Crystal; Symmetry; Functional; Centroid of the phonon DOS [cm^-1]
TlCsF4; Pnna; ML-r2SCAN+rVV10; 189
SnK2O2; P2_12_12_1; ML-r²SCAN; 215
Mg3Na2Br8; R-3m; ML-r2SCAN+rVV10; 136
Cs8SnP4; Fd-3m; ML-r2SCAN+rVV10; 97
VTa9O25; I-4; ML-r²SCAN; 379
strontium metaphosphate; P2_1/c; ML-r²SCAN; 505
NbBa2As3; C2/c; ML-r²SCAN; 128
lanthanum aluminate; P-3c1; ML-r²SCAN; 374
HfS4; C2/c; ML-r2SCAN+rVV10; 235
Ga7TeSe10; Cc; ML-r2SCAN+rVV10; 153
In2C3N6; R-3c; ML-r²SCAN; 589
GaSr2SbS5; Pnma; ML-r2SCAN+rVV10; 179